Estimates from a network trained on simulations for known or invented materials (not simulated directly).

Task: estimate the ML-r²SCAN result for Be4Pt3Zn [P4/mmm].
Answer: absorptance averaged over the solar spectrum in the opaque limit 33 %

Q: What does ML-r²SCAN give for AuY2 [Pnma]?
A: The absorptance averaged over the solar spectrum in the opaque limit is 48 %.

Task: estimate the ML-r²SCAN result for Ru2Cu2Co3Zn5 [P-43m].
Answer: absorptance averaged over the solar spectrum in the opaque limit 37 %

Q: What does ML-r²SCAN give for RhRu4Cr [F-43m]?
A: The absorptance averaged over the solar spectrum in the opaque limit is 26 %.

Task: estimate the ML-r²SCAN result for Al2Cu4Ti3 [I4/mmm].
Answer: absorptance averaged over the solar spectrum in the opaque limit 45 %

Task: estimate the ML-r²SCAN result for Ta3SnS8 [P63mc].
Answer: absorptance averaged over the solar spectrum in the opaque limit 64 %

Q: What does ML-r²SCAN give for IrRhY2Si4 [Cmcm]?
A: The absorptance averaged over the solar spectrum in the opaque limit is 43 %.

Q: What does ML-r²SCAN give for TbMgB6Au [Pnn2]?
A: The absorptance averaged over the solar spectrum in the opaque limit is 51 %.

Task: estimate the ML-r²SCAN result for AgPdIr [P4/nmm].
Answer: absorptance averaged over the solar spectrum in the opaque limit 25 %

Q: What does ML-r²SCAN give for TiNi5Al4 [P4/mmm]?
A: The absorptance averaged over the solar spectrum in the opaque limit is 40 %.

Task: estimate the ML-r²SCAN result for Sc3Au4Sn2 [C2/m].
Answer: absorptance averaged over the solar spectrum in the opaque limit 44 %

Task: estimate the ML-r²SCAN result for Nb2CSb2 [R-3m].
Answer: absorptance averaged over the solar spectrum in the opaque limit 41 %

Task: estimate the ML-r²SCAN result for Sn4AgPt3Ca2 [P-4m2].
Answer: absorptance averaged over the solar spectrum in the opaque limit 35 %

Task: estimate the ML-r²SCAN result for Fe2NiZn [P4/mmm].
Answer: absorptance averaged over the solar spectrum in the opaque limit 35 %

Task: estimate the ML-r²SCAN result for ZrAg6Ca2 [P-3m1].
Answer: absorptance averaged over the solar spectrum in the opaque limit 33 %

Q: What does ML-r²SCAN give for Ca2CoPd3Sb4 [P-4m2]?
A: The absorptance averaged over the solar spectrum in the opaque limit is 44 %.

Q: What does ML-r²SCAN give for SnNbY2 [P21/m]?
A: The absorptance averaged over the solar spectrum in the opaque limit is 47 %.

Task: estimate the ML-r²SCAN result for La2ZnCu4GeIrAu2 [I-4m2].
Answer: absorptance averaged over the solar spectrum in the opaque limit 38 %

Task: estimate the ML-r²SCAN result for MgSc3B4 [Immm].
Answer: absorptance averaged over the solar spectrum in the opaque limit 49 %

Q: What does ML-r²SCAN give for AuPd2Y [I4/mmm]?
A: The absorptance averaged over the solar spectrum in the opaque limit is 47 %.

Q: What does ML-r²SCAN give for ordered La7Si0.5Sn3.5NiPt7 [R3m]?
A: The absorptance averaged over the solar spectrum in the opaque limit is 48 %.

Q: What does ML-r²SCAN give for Cr5Ir6 [Immm]?
A: The absorptance averaged over the solar spectrum in the opaque limit is 34 %.

Q: What does ML-r²SCAN give for NiCo3P2 [Pmc21]?
A: The absorptance averaged over the solar spectrum in the opaque limit is 46 %.

Task: estimate the ML-r²SCAN result for Al2AuMg6 [P-62m].
Answer: absorptance averaged over the solar spectrum in the opaque limit 20 %